Rough figures, taken from calculations and perturbed at random

bixbyite In2O3 (Ia-3), Mg on In's site next to Mg on In's site
functional: approximate HSE06 hybrid DFT
binding energy (positive if they attract) (Mg_In(0) + Mg_In(0) → Mg_In–Mg_In(0)): 1.56 eV

alpha-quartz SiO2 (P3221), C on Si's site next to a vacancy of Si
functional: approximate HSE06 hybrid DFT
remark: C_Si–v_Si(-3) may not be converged; C_Si–v_Si(-4) may not be converged; C_Si–v_Si can rearrange into a lower defect
transition level above valence band (-3/-4): 5.91 eV

monoclinic ZrO2, pair made of a N-on-O substitution and a Hf-on-Zr substitution
functional: approximate HSE06 hybrid DFT
binding energy (positive if they attract) (Hf_Zr(0) + N_O(+4) → Hf_Zr–N_O(+4)): -0.08 eV

monoclinic HfO2 (P21/c), Lu on Hf's site next to S on O's site
functional: approximate HSE06 hybrid DFT
remark: a level of Lu_Hf–S_O may be missing
transition level above valence band (+1/-1): 2.89 eV